ML-r2SCAN predicts that intermetallic Ni4Sn (#87) has a shear modulus of 60 GPa. ML-r2SCAN predicts that intermetallic Cu2Au4Zn5 (#10) has a shear modulus of 30.9 GPa. ML-r2SCAN with HSE06's shift predicts that amorphous Zn90W10 oxide (remark: a learned potential made the glass; this method failed a lab check) has a predicted Tauc-plot optical bandgap of 2.88 eV. ML-r2SCAN gives Ba2SrSiGe2N6 (P21/c) a total (electronic + ionic) dielectric constant of 16.9. ML-RPBE gives a (001) slab of intermetallic FeRhGa4 (#2) an E_ads of OH (RPBE) of -0.26 eV. an ML model of a learned potential gives amorphous Si54Al23Mg23 oxide a mass per unit volume of 2.48 g/cc. ML-r2SCAN gives a neutral S vacancy (V_S) in ordered Sb2Te0.5S2.5 (#31) (S-rich) a formation enthalpy of 1.28 eV. ML-r2SCAN gives intermetallic GdNi4Al (#65) a plasma frequency ωp of 4.00 eV. ML-r2SCAN gives Ta2Ti6Ir3N9 (P-6m2) a shear modulus of 151 GPa. ML-r2SCAN with HSE06 band edges gives the NiAs–AlGaN2(10-10) interface (remark: this method failed a lab check) a ΦBn of 1.91 eV. ML-r2SCAN+rVV10 gives As2S3 (#2) an electron effective mass of 0.92 m0. ML-r2SCAN+U+rVV10 gives Cs3YLu2Fe3O9 (#15) (at 300 K) a κ_lat without phonon-isotope scattering of 2.96 W m⁻¹ K⁻¹. ML-r2SCAN predicts that lanthanum zirconium molybdenum oxide (La4ZrMo2O14) (#148) has an average LTC at room temperature excluding isotope scattering, from r2SCAN Boltzmann transport calculations of 1.95 W m⁻¹ K⁻¹. an ML model of a learned potential gives amorphous Si0.49La0.38Ge0.13O1.81 a mass per unit volume of 4.12 g/cc. ML-r2SCAN+rVV10 gives amorphous titanium tungsten strontium silicon oxide (W/(Ti+W+Sr+Si) = 0.18, Sr/(Ti+W+Sr+Si) = 0.11, Si/(Ti+W+Sr+Si) = 0.04) (remark: a learned potential made the glass) a modulus of elasticity of 85 GPa. ML-r2SCAN+rVV10 gives amorphous Ge46S10Se32Te12 (remark: a learned potential made the glass) a density (d) of 4.69 g/cc.